# Learned estimates of DFT results for known or invented materials

## Zn2SiSe4 in P-1, No. 2, (01-1) surface plane, from the bulk band edges
ML-r²SCAN+rVV10 results
ionization potential: 6.10 eV

## ordered Sr1.5Ca0.5Sn in Ibam, No. 72, (011) surface plane, from the bulk band edges
ML-DFT (r2SCAN) results
ionization potential: 3.17 eV

## CuTlGeSe4 in P-1, No. 2, (10-1) surface plane, from the bulk band edges
ML-hybrid DFT (HSE06) results
ionization potential: 5.49 eV

## Cs4VS5 in C2/m, No. 12, (20-1) surface plane, from the bulk band edges
ML-DFT (r2SCAN) results
ionization potential: 3.60 eV

## BiYO4 in Cmmm, No. 65, (221) surface plane, from the bulk band edges
ML-hybrid DFT (HSE06) results
ionization potential: 7.70 eV

## Al3GaF12 in P21, (100) surface, from the bulk band edges
ML-r²SCAN+U results
ionization potential: 11.65 eV

## Cs2LiAsO4 in Cmc2_1, No. 36, (310) surface plane, from the bulk band edges
ML-hybrid DFT (HSE06) results
ionization potential: 5.92 eV

## LaCrSeO6 in P-31c, No. 163, (0001) surface plane, from the bulk band edges
ML-hybrid DFT (HSE06) results
ionization potential: 4.59 eV

## RbTiO3 in C2/m, No. 12, (100) surface plane, from the bulk band edges
ML-DFT (r2SCAN) results
ionization potential: 3.91 eV

## MgSmSbS3 in Pnma, (100) surface, from the bulk band edges
ML-DFT (r2SCAN) results
remark: 4f levels left out
ionization potential: 5.13 eV

## MgTaVIr3Sb3 in Cm, (001) surface, from the bulk band edges
ML-hybrid DFT (HSE06) results
ionization potential: 4.35 eV

## Sr2MgTeO6 in P2_1/c, No. 14, (10-2) surface plane, from the bulk band edges
ML-hybrid DFT (HSE06) results
ionization potential: 5.50 eV

## ScAl(BO3)2 in R-3, No. 148, (10-14) surface plane, from the bulk band edges
ML-hybrid DFT (HSE06) results
ionization potential: 8.76 eV

## ScMoN3 in P21/m, (001) surface, from the bulk band edges
ML-DFT (r2SCAN) results
ionization potential: 6.45 eV

## MgZn2O3 in Immm, (101) surface, from the bulk band edges
ML-r²SCAN+U results
ionization potential: 5.08 eV

## BaZn(SeO3)2 in R-3, No. 148, (10-14) surface plane, from the bulk band edges
ML-DFT (r2SCAN) results
ionization potential: 6.39 eV